CaGe [Pnma], (010) facet / ML-DFT-r2SCAN / specific surface energy: 0.77 J/m^2
Ba2CoGa [P21/m], (10-1) surface / ML-DFT-r2SCAN / specific surface energy: 0.34 J/m^2
Rb4CdAs2 [R-3m], (10-14) surface / ML-r2SCAN+rVV10 / specific surface energy: 0.27 J/m^2
MoO3 [Ama2], (010) facet / ML-r2SCAN+rVV10 / specific surface energy: 0.42 J/m^2